None of the values below was calculated or measured; each is a machine-learned estimate of what the named method would yield. Some random noise has been added.

In this work, the interfacial work of separation for the interface between Au(001) and CaWO4(001) (scheelite structure) containing Cl at an areal density of 10.1 nm^-2 (remark: not checked against measurements) at the estimated r2SCAN level is 0.1 J/m².
For the interface between Ni(111) and N-ended TaN(11-21) (ε-TaN structure) containing an amount of O equivalent to 0.25 ML (remark: not checked against measurements), the estimated r2SCAN work of separation is 1.4 J/m².
In the estimated r2SCAN description of the Ti(0001)-on-ScN(001) (rock salt structure) interface carrying 4.0 atoms/nm² of N (remark: not checked against measurements), the relaxed work of separation (cost per unit area of detaching the film, with the impurity on the more favourable face) is 2.87 J/m².
Density functional theory with estimated r2SCAN+rVV10 puts the relaxed adhesion energy (work per area to split the interface, minimized over which surface keeps the impurity) for the Rh(001)/SnO2(110) (rutile structure) stack with 9.3 atoms of Mg per square nanometre between the layers (remark: this method failed a lab check: a work of adhesion's change between two substrates) at 2.7 J/m2.
[estimated r2SCAN] The work of separation (relaxed, with the impurity staying on whichever surface gives the lower energy) for Cu(001) in contact with SiO2(101) (α-cristobalite structure) across an interface containing Si at 1/2 monolayer coverage (remark: not checked against measurements) is about 0.1 J/m2.
Property: relaxed work of separation; system: Cu(001) bonded to MoB(112) (α-MoB structure) with 14.3 atoms/nm² of B in between (remark: this method has passed no lab check, and failed one on pairs that react); estimated r2SCAN+rVV10 value: 3.3 J/m2.
The estimated r2SCAN+rVV10 prediction for the film-substrate work of separation (including relaxation, with the impurity remaining on the surface where it is more stable) of the Ag(111)/TaN-ended Ta2N(11-21) (ε-Fe2N structure) junction incorporating 9.8e14 N atoms per square centimetre (remark: this method has passed no lab check, and failed one on pairs that react) is about 0.9 J/m2.
Here the relaxed work of adhesion for Ag(111) on Si-ended V3Si(111) (A15 structure) with Cl at 3.5 atoms per nm² where the two meet (remark: this method has passed no lab check, and failed one on pairs that react) is given by estimated r2SCAN+rVV10 as 0.5 J/m².
Evaluating the relaxed interfacial work of separation for the Ni(001)/lithium niobate-type LiTaO3(11-20) junction incorporating N impurities at 4.9e14 cm⁻² (remark: this method failed a lab check: a work of adhesion's change between two substrates) with estimated r2SCAN+rVV10 gives 1.11 J/m2.
The estimated r2SCAN prediction for the work of separation (relaxed separated slabs minus the joined interface, per unit area, with the impurity on its preferred side) of Sb(0001) on Re-ended ReB2(0001) (rhenium diboride structure) with 6.0e14 B atoms per square centimetre where the two meet (remark: not checked against measurements) is about 1.80 J/m².
For a layer of TiAl(101) on a substrate of La2SiO5(-101) (X1 oxyorthosilicate structure) with 2/3 ML of F sandwiched between them (remark: this method failed a lab check: a work of adhesion's change between two substrates), we find the estimated r2SCAN+rVV10 relaxed work of adhesion to be about 0.7 J/m2.
For N-ended antiperovskite-type Ti3AlN(001) covered first with 8.9e14 atoms/cm² of C and then with Al(111) (remark: this method has passed no lab check, and failed one on pairs that react), the estimated r2SCAN+rVV10 interfacial work of separation (both surfaces relaxed, impurity retained by the one that binds it more strongly) is 1.6 J/m².
The estimated r2SCAN functional places the relaxed work of adhesion for RuAl(110)/rutile-type IrO2(110) with 1.3e15 Cl atoms per square centimetre between film and substrate (remark: not checked against measurements) at 1.5 J/m2.
At the estimated r2SCAN level, the relaxed separation work for Cd(0001) deposited over a sheet density of 1.2e15 Cl atoms per cm² on ZrO2(101) (tetragonal zirconia structure) (remark: not checked against measurements) is 0.2 J/m².
Within estimated r2SCAN+rVV10, the film-substrate work of separation (including relaxation, with the impurity remaining on the surface where it is more stable) for the Ni(001)/LiGaO2(010) (β-NaFeO2 structure) interface with 13.1 atoms/nm² of N (remark: this method failed a lab check: a work of adhesion's change between two substrates) comes to 0.7 J/m2.
